Estimates for ideal, clean interfaces

compound & method & remark & result \\
\hline
film of Fm-3m NdSe(100) on Fm-3m NbN(100) & estimated r2SCAN+rVV10 & - & work of interfacial separation 1.3 J m-2 \\
film of P-6m2 NbN(10-12) on P63/mmc SrAgP(10-12) & estimated r2SCAN+rVV10 & this method failed a lab check: work of separation & work of interfacial separation 2.7 J m-2 \\
film of Fm-3m MgS(100) on Fd-3m Gd2Ti2O7(100) & estimated r2SCAN+rVV10 & - & work of interfacial separation 0.9 J m-2 \\
film of P4/mmm CoPt(101) on P-3m1 Mg3Sb2(10-11) & estimated r2SCAN+rVV10 & this method failed a lab check: work of separation & work of interfacial separation 1.8 J m-2 \\
film of P63/mmc AuSn(10-10) on P-6m2 WC(10-10) & estimated r2SCAN+rVV10 & - & work of interfacial separation 1.7 J m-2 \\
film of Immm Li2PdO2(011) on P4/mbm RbAlF4(100) & estimated r2SCAN+rVV10 & - & work of interfacial separation 0.6 J m-2 \\
interface between TiN(001) and NbSi2(0001) & estimated r2SCAN+rVV10 & this method has passed no lab check, and failed one on pairs that react & work of separation (WoS) 2.2 J m-2 \\
film of Fm-3m MgO(100) on Pm-3m K3AuO(100) & estimated r2SCAN+rVV10 & - & work of interfacial separation 0.3 J m-2 \\
P-6m2 WC(10-11) on C2/m Pt3Si(10-1) & estimated r2SCAN+rVV10 & - & work of interfacial separation 4.4 J m-2 \\
P63/mmc Mg(10-10) on Cmcm ZrTe5(010) & estimated r2SCAN+rVV10 & - & work of interfacial separation 0.8 J m-2 \\
film of Pm-3n Nb3Pt(111) on Pmn21 Cu2HgSiS4(010) & estimated r2SCAN+rVV10 & this method failed a lab check: work of separation & work of interfacial separation 2.8 J m-2 \\
film of P63/mcm Zr5Al3C(10-10) on I4/mmm HfH2(101) & estimated r2SCAN+rVV10 & - & work of interfacial separation 2.5 J m-2 \\